Machine-learning estimates for real and hypothetical materials (not first-principles results)

When Ca₃Rh₄Sb₈ (No. 55) is calculated with ML-r²SCAN+rVV10, the free-carrier plasma frequency is 2.38 eV.

When La₂CuIn₃Ga₄ (No. 115) is calculated with ML-DFT (r2SCAN), the free-carrier plasma frequency is 3.18 eV.